Read every value below as a machine-learned estimate of what the stated method would give, not as a calculation or measurement. Some random noise has been added.

Our ML-predicted HSE06 estimate of the neutral-interstitial binding energy for an interstitial boron atom bound to a vacant site bordered by two Sn in substitutional positions in diamond cubic Si (Fd-3m) is 5.59 eV.
The relaxed interfacial work of separation obtained with ML-predicted r2SCAN for Rh(111) bonded to FeB-type TiSi(110) with a sheet density of 3.6e14 carbon atoms per cm² in between (remark: not checked against measurements) is 3.6 J m-2.
For an extra gold atom between lattice sites at the interface between Os (hcp) and Ge(001) (remark: an idealized interface), the dopant segregation energy (best interface site relative to the semiconductor interior, negative if the interface is preferred) expected from ML-predicted r2SCAN is about -2.25 eV.
The table lists the ML-predicted r2SCAN energy of segregation (dopant at the optimal interface site minus dopant in the semiconductor) for YGe on Si(111) with one sodium atom in an interstitial position at the interface (remark: an idealized interface) as about -0.2 eV.
The ML-predicted r2SCAN value of the dopant segregation energy (positive if the dopant prefers the semiconductor interior to every interface site) for sulfur on the Si sublattice at the buried interface of a-Ta0.7La0.3O2.2-covered Si(001) (remark: an idealized interface; a learned potential made the glass) is -1.19 eV.
ML-predicted HSE06 puts the binding energy (positive if they attract) (between neutral defects) for the (Ta_Ge + P_Ge) complex in zinc-blende Si0.5Ge0.5 (ordered alloy) at 0.62 eV.
Note that the ML-predicted HSE06 binding energy (positive if they attract) (between neutral defects) for the Si-B pair (Si_O–B_Ti) in rutile (TiO₂) is 1.7 eV.
For the vacancy-centred Si3TeV cluster in Ge, the full dissociation energy (cost of separating the cluster into a vacancy and individual dopants, all neutral) expected from ML-predicted HSE06 is 3.3 eV.
Method: ML-predicted HSE06; property: binding energy E$_{b}$ for neutral pair from neutral constituents (isolated defects minus complex); structure: W on Ge's site next to interstitial Ta in diamond-cubic Ge (Fd-3m); value: about 2.4 eV.
Property: binding energy (positive if they attract) (between neutral defects); system: a H substitutional on O neighboring a B interstitial defect in cubic yttria (No. 206); ML-predicted HSE06 value: 2.6 eV.
ML-predicted r2SCAN puts the segregation energy per dopant atom for a substitutional boron atom placed at the Gd3Si5-on-Ge(110) interface (remark: an idealized interface) at about -1.6 eV.
At the ML-predicted r2SCAN level, the segregation energy per atom (most stable interface position minus a position inside the semiconductor) for the La3Se4/Ge(001) interface with a single aluminum atom replacing Ge (remark: an idealized interface) is about -0.8 eV.
With the ML-predicted HSE06 functional, the association energy for neutral defects (isolated defects minus complex) for the Ca–Nb complex (CaSi–NbSi) in Si (silicon) works out to about 3.5 eV.
Here the pair binding energy (energy cost of separating the pair) for neutral pair from neutral constituents for Ge on Si's site next to interstitial Cu in 3C-SiC (F-43m) is given by ML-predicted HSE06 as 0.5 eV.
Note that the ML-predicted r2SCAN+rVV10 relaxed work of adhesion for a layer of Ca(111) on a substrate of bixbyite-type Sc2O3(110) with boron impurities at 5.9e14 cm⁻² sandwiched between them (remark: this method failed a lab check: a work of adhesion's change between two substrates) is 1.1 J m-2.
